Surrogate-model predictions

Calculations on Cl on interstitial sites in the +1 charge state in hexagonal La2O3 with surrogate r2SCAN yield a migration barrier of 1.13 eV.

Calculations on the -2 state of substitutional Sn on the C sublattice diffusing with a C vacancy in SiC (4H) with ML-predicted HSE06 yield a migration barrier of 5.19 eV.